Estimated by a model fitted to DFT

## cubic YZn(110) with a monoclinic TaTe$_2$(20$\bar{1}$) overlayer
ML-r2SCAN+rVV10 results
work of separation W$_{sep}$: 1.42 J m-2